Learned estimates of DFT results for real and hypothetical materials (not calculations)

crystal, symmetry, case, theory, remark, result
a-Nb₀.₅₁Al₀.₄Ta₀.₀₉O₂.₁, -, -, ML-r²SCAN+rVV10, a learned potential made the glass, formation energy -3.0 eV/atom
amorphous Hf83Si15Zr2 oxide, -, -, ML-DFT-r2SCAN, a learned potential made the glass, total dielectric constant (electronic + ionic) 16
tetragonal Ba1 Mg6 Na2 Ni3, "P422, #89", -, ML-DFT-r2SCAN, -, electrical resistivity at 300 K 30 μΩ cm
monoclinic Mg3 Si2 Y4, "P2/m, #10", (310) facet, "ML-BEEF-vdW, on RPBE's structures", -, adsorption energy ΔE_ads of CO calculated with the BEEF-vdW functional -1.9 eV
amorphous Ge32Te54Se14, -, -, ML-r²SCAN+rVV10, a learned potential made the glass, E-modulus 21 GPa
monoclinic Co1 O6 Sc1 Te1, "C2, #5", -, ML-r²SCAN+U, -, clamped-ion dielectric permittivity ε(∞) 5.2
HfTi2Rh4Bi4, I-42m, "(102) surface, from the bulk band edges", ML-DFT-r2SCAN, -, VBM depth below vacuum 4.3 eV
"Ge/In₀.₆₈₇₅Ga₀.₃₁₂₅As₀.₃₁₂₅P₀.₆₈₇₅ heterostructure, (001) orientation, at the in-plane lattice constant of GaAs", -, -, ML-HSE06 with spin–orbit coupling, this method failed a lab check, band offset CBM(In₀.₆₈₇₅Ga₀.₃₁₂₅As₀.₃₁₂₅P₀.₆₈₇₅) − CBM(Ge) -0.1 eV
"CaCO₃(101̄1)/Ge(100) interface, lattice match 2", -, -, ML-r²SCAN+rVV10, this method failed a lab check, separation work 0.6 J m⁻²
monoclinic Cr4 Li1 N5, "C2/m, #12", -, ML-DFT-r2SCAN, -, estimated band-gap energy 0.0 eV
monoclinic Ni1 Pt1 S6 Sc1 Y1, "P2₁, #4", -, ML-r²SCAN+U, -, estimated band-gap energy 1.0 eV
H in Ru at 600 K, -, -, ML-DFT-r2SCAN, -, Gibbs free energy of grain boundary segregation -0.5 eV